Approximate values from a learned model for possibly hypothetical materials (not first-principles results):

With ML-r²SCAN+U, we obtain for cubic Y$_{2}$Mn$_{2}$O$_{7}$ [Fd$\bar{3}$m, No. 227] a mean phonon frequency of 380 cm⁻¹. With ML-r²SCAN, we obtain for Sc4N2Te3 [C2/m] a mean phonon frequency of 237 cm⁻¹.